Surrogate-model predictions for materials that may not exist (not calculations):

Crystal	Space group	System	Functional	Remark	Formation energy with Fermi level at valence band top (charge -1) [eV]
BaTaAgGeS6	C2	Sb incorporated on the Ge sublattice, under the most favorable growth conditions for the defect	ML-r²SCAN+rVV10 with HSE06 band edges	further charges may be stable	1.91
magnesium beryllium tin arsenide (MgBeSn2As4)	I-4	Ga incorporated on the Sn sublattice, under the most favorable growth conditions for the defect	ML-r²SCAN with HSE06 band edges	further charges may be stable	0.87
α-dimagnesium tricarbide	-	interstitial H, under the most favorable growth conditions for the defect	ML-r²SCAN with HSE06 band edges	further charges may be stable	3.41
C3H10Cu2N14	P-1	Mg incorporated on the Cu sublattice, under the most favorable growth conditions for the defect	ML-r²SCAN+rVV10 with HSE06 band edges	further charges may be stable	4.30
Cu2BeSiS4	I-42m	interstitial H, under the most favorable growth conditions for the defect	ML-r²SCAN with HSE06 band edges	further charges may be stable	3.23
Am2Zr7O16	R-3	V on Am's site, in the growth that favours it most	ML-r²SCAN with HSE06 band edges	further charges may be stable	3.02
yttrium bismuth sulfide (YBi7S12)	Fd-3m	Sn incorporated on the Bi sublattice, under the most favorable growth conditions for the defect	ML-r²SCAN+rVV10 with HSE06 band edges	further charges may be stable	1.31
AlSiP3	Pnma	S on P's site, in the growth that favours it most	ML-r²SCAN with HSE06 band edges	further charges may be stable	2.48
zinc-blende beryllium telluride	-	Mn incorporated on the Be sublattice, under the most favorable growth conditions for the defect	ML-r²SCAN with HSE06 band edges	further charges may be stable	3.34
barium metastannate (BaSnO3)	Pm-3m	O self-interstitial, under the most favorable growth conditions for the defect	ML-r²SCAN with HSE06 band edges	further charges may be stable	5.97
BaGeSiS4	P21/m	N on S's site, in the growth that favours it most	ML-r²SCAN+rVV10 with HSE06 band edges	further charges may be stable	3.68
CuZn2GaSe4	I-42m	V on Ga's site, in the growth that favours it most	ML-r²SCAN with HSE06 band edges	further charges may be stable	2.72